Surrogate-model predictions

[estimated r2SCAN+rVV10] P4/mcc TaTe4(100) on top of Pmmn TaNi3(010): interfacial work of separation = 2.34 J m⁻²
[estimated r2SCAN+rVV10] Fm-3m SrTe(100) on top of Pnma BaCl2(100): interfacial work of separation = 0.62 J m⁻²
[estimated r2SCAN+rVV10] F-43m LiZnP(110) on top of F-43m BP(110): interfacial work of separation = 0.99 J m⁻²
[estimated r2SCAN+rVV10] Pm-3m TmAu(100) on top of Pm-3m LaPb3(100): interfacial work of separation = 2.34 J m⁻²
[estimated r2SCAN+rVV10] R-3m Sb(0001) on top of P-62m Pd2Si(11-21): interfacial work of separation = 1.04 J m⁻²
[estimated r2SCAN+rVV10] Fm-3m Co2MnSi(111) on P-3m1 Ag2BaS2(0001) (remark: this method failed a lab check: work of separation): interfacial work of separation = 1.83 J m⁻²
[estimated r2SCAN+rVV10] P4/mmm CuAu(110) on top of I4/mmm MoSi2(110): interfacial work of separation = 3.05 J m⁻²
[estimated r2SCAN+rVV10] Fm-3m PbS(111) on top of F-43m GaAs(111)B: interfacial work of separation = 1.19 J m⁻²
[estimated r2SCAN+rVV10] Pnma IrGe(101) on C2/m Sc2Si2O7(010) (remark: this method failed a lab check: work of separation): interfacial work of separation = 1.18 J m⁻²
[estimated r2SCAN+rVV10] C2/m TiO(201) on top of R32 Ni3Se2(01-12): interfacial work of separation = 2.12 J m⁻²
[estimated r2SCAN+rVV10] Fm-3m TiC(100) on top of Fm-3m Ag(100): interfacial work of separation = 1.65 J m⁻²
[estimated r2SCAN+rVV10] Fm-3m LaH2(111) on top of Fm-3m Co2MnSi(111): interfacial work of separation = 3.3 J m⁻²
[estimated r2SCAN+rVV10] C2/c Nb2O5(001) on top of C2/m Sc2Si2O7(110): interfacial work of separation = 0.86 J m⁻²
[estimated r2SCAN+rVV10] Pm-3m SrZrO3(100) on top of P-42m AgIn5Se8(001): interfacial work of separation = 0.67 J m⁻²
[estimated r2SCAN+rVV10] Sr(111) on TaC(110) (rock salt structure) (remark: this method has passed no lab check, and failed one on pairs that react): interfacial work of separation = 2.77 J m⁻²
[estimated r2SCAN+rVV10] P-3m1 Ta2C(01-11) on top of Pnnm OsP2(001) (remark: this method failed a lab check: work of separation): interfacial work of separation = 3.47 J m⁻²
[estimated r2SCAN+rVV10] Pm-3m ErMg(100) on top of Fm-3m Mg2Sn(110) (remark: this method failed a lab check: work of separation): interfacial work of separation = 1.74 J m⁻²
[estimated r2SCAN+rVV10] P63/mmc Ti3SiC2(0001) on top of R-3m Tl2O(0001) (remark: this method failed a lab check: work of separation): interfacial work of separation = 1.73 J m⁻²
[estimated r2SCAN+rVV10] Pm-3m HfIr3(110) on top of P31c Si3N4(10-10) (remark: this method failed a lab check: work of separation): interfacial work of separation = 3.44 J m⁻²
[estimated r2SCAN+rVV10] Fd-3m YPt2(110) on top of P63/mmc Ti2AlN(0001): interfacial work of separation = 4.55 J m⁻²
[estimated r2SCAN+rVV10] P6/mmm LaZn5(10-10) on top of I41/a SrMoO4(101) (remark: this method failed a lab check: work of separation): interfacial work of separation = 0.92 J m⁻²
[estimated r2SCAN+rVV10] P42/mnm TiO2(110) on Pbcm PbO(100): interfacial work of separation = 0.37 J m⁻²
[estimated r2SCAN+rVV10] I4/mmm In(101) on Im-3 IrAs3(100) (remark: this method failed a lab check: work of separation): interfacial work of separation = 1.52 J m⁻²
[estimated r2SCAN+rVV10] R-3m Bi4Se3(0001) on top of P42/mnm CoGa3(111): interfacial work of separation = 0.85 J m⁻²
[estimated r2SCAN+rVV10] Pnma Ir2Si(010) on Pnma Sb2S3(101) (remark: this method failed a lab check: work of separation): interfacial work of separation = 1.63 J m⁻²
[estimated r2SCAN+rVV10] P21/c MoO2(100) on I4/mmm In(101): interfacial work of separation = 0.88 J m⁻²
[estimated r2SCAN+rVV10] Fm-3m AcH2(110) on top of P63/mmc BaAgSb(10-10) (remark: this method failed a lab check: work of separation): interfacial work of separation = 0.69 J m⁻²
[estimated r2SCAN+rVV10] Pm-3m VRh3(110) on top of P42/mnm MnF2(100) (remark: this method failed a lab check: work of separation): interfacial work of separation = 1.48 J m⁻²
[estimated r2SCAN+rVV10] Pnma IrGe(011) on top of Cmcm La3TaO7(001) (remark: this method failed a lab check: work of separation): interfacial work of separation = 1.75 J m⁻²
[estimated r2SCAN+rVV10] Pm-3m SrHg(111) on top of P-3m1 MgO2H2(0001) (remark: this method failed a lab check: work of separation): interfacial work of separation = 0.77 J m⁻²
[estimated r2SCAN+rVV10] Pm-3m ScPt3(110) on top of F-43m GaP(110) (remark: this method failed a lab check: work of separation): interfacial work of separation = 2.98 J m⁻²
[estimated r2SCAN+rVV10] Pm-3m LaMg(100) on R-3m MoB2(10-14): interfacial work of separation = 2.74 J m⁻²